Estimated by a model fitted to DFT

With estimated HSE06, we obtain for vacancy-mediated H_C (V_C partner) carrying total charge -1 in SiC (P63mc) (4H) an activation energy for migration of 2.84 eV.